(110) cubic As4GeSe8 surface [No. 216], from the bulk band edges; ML-r2SCAN+rVV10; IP 5.34 eV
(101) monoclinic Ca2LiN4Re surface [No. 11], from the bulk band edges; ML-r2SCAN; IP 3.66 eV
(10-1) monoclinic Al8As6NSb surface [No. 4], from the bulk band edges; ML-HSE06; IP 5.62 eV
(001) monoclinic CIrTe surface [No. 14], from the bulk band edges; ML-r2SCAN; IP 4.85 eV
V2Ga2BiAsO10 [Ima2], (001) surface, from the bulk band edges; ML-HSE06; IP 6.89 eV
(10-10) trigonal Cr3H3SiCO6 surface [No. 147], from the bulk band edges; ML-HSE06; IP 6.71 eV
BaCa2MoO6 [R-3], (0001) surface, from the bulk band edges; ML-HSE06; IP 4.36 eV
(101) orthorhombic GeMg2O4 surface [No. 55], from the bulk band edges; ML-HSE06; IP 7.27 eV
(001) orthorhombic MgN4Nb2 surface [No. 63], from the bulk band edges; ML-HSE06; IP 6.38 eV
(100) orthorhombic GaNO2Sr2 surface [No. 36], from the bulk band edges; ML-r2SCAN; IP 2.56 eV
(100) tetragonal BeGa2Se4 surface [No. 82], from the bulk band edges; ML-HSE06; IP 6.90 eV
SrFe2O4 [I41/a], (121) surface, from the bulk band edges; ML-HSE06; IP 6.49 eV
(10-1) triclinic AgAs2Ba2O16Y4 surface [No. 2], from the bulk band edges; ML-r2SCAN; IP 5.60 eV
(111) monoclinic Ba2BiNbO6 surface [No. 12], from the bulk band edges; ML-r2SCAN; IP 5.03 eV
(103) orthorhombic O3Sn2Sr surface [No. 71], from the bulk band edges; ML-HSE06; IP 4.23 eV
(103) tetragonal Ba8MgO48Sr7Ti16 surface [No. 139], from the bulk band edges; ML-HSE06; IP 6.56 eV